These calculated values have been blurred a little, so none is exact.

For reference, the approximate LDA (VASP, on a learned potential's structure) segregation energy per point defect for a Σ3(111) grain boundary in Mo with its roomy atom taken out is about -2.9 eV.
The approximate DFT-r2SCAN result for the energy relative to the main interface site (In site, third atomic layer of InP) of Mn substituting for Ga or In at the In$_{0.5}$Ga$_{0.5}$As/InP(001) interface (impurity sheet density 1.43×10¹⁴ cm⁻²) is 0.0 eV.
For the barrier height for holes going from Y$_2$Si$_2$O$_7$ to YOF for YOF(0001) [R$\bar{3}$m] covered by Y$_2$Si$_2$O$_7$(110) [C2/m], the approximate r2SCAN+rVV10 with HSE06 band edges value is -0.4 eV.
Density functional theory with approximate DFT-r2SCAN puts the ΔE$_{seg}$ (bulk Ge → interface) for substitutional Zn on Ge or Si sites at the Si$_{0.5}$Ge$_{0.5}$/Ge(001) interface (impurity sheet density 1.55×10¹⁴ cm⁻²) (remark: the alloy is an ordered stand-in) at about 0.06 eV.
The approximate LDA (Quantum ESPRESSO, on a learned potential's structure) value of the segregation energy per point defect for the Rh Σ11(113) grain boundary with H at interstitial site 1 is about 0.20 eV.
The approximate DFT-HSE06 functional places the migration energy barrier E$_m$ parallel to the (0 0 1) plane for Ar migration by the interstitial mechanism in YOF (R-3m, rhombohedral, charge 0) at about 0.70 eV.
For monolayer LaOCl stacked on monolayer HfSe$_2$, we find the approximate r2SCAN+rVV10 with HSE06 band edges barrier height for electrons going from HfSe$_2$ to LaOCl to be 2.68 eV.
At the approximate DFT-HSE06 level, the binding energy for neutral defects (energy cost of separating the pair) for the niobium-indium pair ($\mathrm{Nb_{Sn}}$–$\mathrm{In_{Sn}}$) in rutile stannic oxide (No. 136) is 2.97 eV.
Applied to P in place of As at the interface of In0.25Ga0.75As on GaAs(001) (1.56×10¹⁴ per cm²), approximate DFT-HSE06 gives the E(solute at interface) − E(solute in bulk In$_{0.25}$Ga$_{0.75}$As) as about 0.03 eV.
Using approximate r2SCAN (VASP, relaxed), we find that the dopant segregation energy referenced to the bulk for a-Ni$_{0.50}$Si$_{0.50}$/Si interface model 4 with Se_Si in plane 2 (site 2, 4 Si in the first shell) is about -1.4 eV.
Within the approximate DFT-r2SCAN approximation, the metastable (3+/2+) thermodynamic transition level above the valence band edge for the carbon-silicon pair ($\mathrm{C_{i}}$–$\mathrm{Si_{C}}$) in 4H-silicon carbide (No. 186) (remark: Si_C–C_i(+2) has rearranged away from the named sites) takes the value about -0.26 eV.
